Predictions of a model fitted to DFT for real and hypothetical materials.

crystal; space group; method; IP [eV]
molybdic oxide(101) surface; Pnma, orthorhombic; ML-r2SCAN+rVV10; 8.76
Ca2Mg(CO3)3(010) surface; Cc, monoclinic; ML-r2SCAN meta-GGA; 6.27